Values estimated by a neural network for materials that may not exist (not simulated directly)

orthorhombic GeSe(100) with a tetragonal SnO₂(100) overlayer by ML-r²SCAN+rVV10 with HSE06 band edges -> valence offset (film less substrate) -3.23 eV
monoclinic TaON(111̄) with a trigonal Sm₂O₂S(0001) overlayer by ML-r²SCAN+rVV10 with HSE06 band edges (remark: 4f levels left out) -> valence offset (film less substrate) -0.11 eV
tetragonal CuGaSe₂(101) with a trigonal HfS₂(0001) overlayer, fit 2 by ML-r²SCAN+rVV10 with HSE06 band edges -> valence offset (film less substrate) -1.06 eV
R-3 MgTiO3(10-14) on F-43m GaAs(110) by ML-r²SCAN+rVV10 with HSE06 band edges -> valence offset (film less substrate) -3.88 eV
tetragonal YPO₄(100) with a hexagonal MoSe₂(0001) overlayer by ML-r²SCAN+rVV10 with HSE06 band edges -> valence offset (film less substrate) 3.32 eV
Fd-3m La2Zr2O7(110) on I-42d CuAlS2(101) by ML-r²SCAN+rVV10 with HSE06 band edges -> valence offset (film less substrate) -1.89 eV
cubic Cu₃TaS₄(110) with a tetragonal SrWO₄(001) overlayer, fit 2 by ML-r²SCAN+rVV10 with HSE06 band edges -> valence offset (film less substrate) -3.19 eV
R-3c CaCO3(21-34) on R-3c LaAlO3(11-20) by ML-r²SCAN+rVV10 with HSE06 band edges -> valence offset (film less substrate) -0.55 eV
M'-GdTaO₄(001) with a cubic ZnGa₂O₄(110) overlayer by ML-r²SCAN+rVV10 with HSE06 band edges (remark: 4f levels left out) -> valence offset (film less substrate) 0.03 eV
orthorhombic YAlO₃(100) with a cubic BAs(111)B overlayer, fit 2 by ML-r²SCAN+rVV10 with HSE06 band edges -> valence offset (film less substrate) 4.64 eV
h-YInO₃(101̄0) with a tetragonal PrOCl(001) overlayer by ML-r²SCAN+rVV10 with HSE06 band edges (remark: 4f levels left out) -> valence offset (film less substrate) -1.04 eV
SnSe(100) [Pnma] with a palmierite-type Sr₃V₂O₈(0001) overlayer by ML-r²SCAN+rVV10 with HSE06 band edges -> valence offset (film less substrate) -2.19 eV